Estimated by a model fitted to DFT

## Pm-3m CuAu3(110) on Pm-3m RbGeI3(110)
estimated r²SCAN+rVV10 results
remark: this method failed a lab check: work of separation
separation work: 0.71 J m⁻²

## film of Bi2Ru2O7(110) [Fd-3m] on Y3TaO7(100) [C222_1]
estimated r²SCAN+rVV10 results
remark: this method failed a lab check: work of separation
separation work: 2.02 J m⁻²

## Pnma CoB(210) on Fm-3m NiSi2(110)
estimated r²SCAN+rVV10 results
separation work: 3.49 J m⁻²

## film of YGa2(10-11) [P6/mmm] on SrHg(110) [Pm-3m]
estimated r²SCAN+rVV10 results
separation work: 1.62 J m⁻²